# Output of a DFT surrogate for possibly hypothetical materials

We ran ML-r²SCAN+rVV10 on tetragonal LaSc2Nb3Se12 (I-42m) and found that its predicted energy gap is 0.22 eV.

When orthorhombic EuMnS2 (Pnma) is calculated with ML-r2SCAN, the predicted energy gap is 0.06 eV.

When orthorhombic BiGaO2(CO3) (Pnma) is calculated with ML-r2SCAN, the predicted energy gap is 3.94 eV.

We ran ML-r²SCAN+U on TbCoTeO6 (P-31c) (remark: 4f levels left out) and found that its predicted energy gap is 3.21 eV.

When tetragonal CaTi2FeSiGe2Ir (I4/m) is calculated with ML-r2SCAN, the predicted energy gap is 0.00 eV.

When ZnRhPtPd (F-43m) is calculated with ML-r2SCAN, the predicted energy gap is 0.00 eV.

We ran ML-r2SCAN on tetragonal Y2HfPt3Si4 (P-4m2) and found that its predicted energy gap is 0.00 eV.

We ran ML-r²SCAN+rVV10 on trigonal AgGaBi (P3m1) and found that its predicted energy gap is 0.00 eV.